Formula, Symmetry, Method, Remark, Result
As2CuHLi3O8, P-1, ML-r2SCAN+U, -, estimated electronic band gap 2.64 eV
ScAuGe, Pnma, ML-r2SCAN, -, unscreened plasma frequency 1.12 eV
"junction between InxAl1−xAs (x = 0.625) and InxAl1−xAs (x = 0.5), pseudomorphic on Ge(110)", -, ML-HSE06 + SOC, this method failed a lab check, electron barrier from In0.625Al0.375As into In0.5Al0.5As 0.13 eV
Ca2Cr6Ga, Cmmm, ML-r2SCAN, -, unscreened plasma frequency 2.05 eV